Neural-network predictions for real and hypothetical materials

Q: What does ML-DFT (r2SCAN) give for CaAlY$_{2}$ (space group I4cm)?
A: The small-sphere absorption in water over the 700–1350 nm range is 6.0 μm²/μm³.

Q: What does ML-DFT (r2SCAN) give for Hf3Zr3Al6Pd4Rh2 (space group Cmmm)?
A: The small-sphere absorption in water over the 700–1350 nm range is 4.9 μm²/μm³.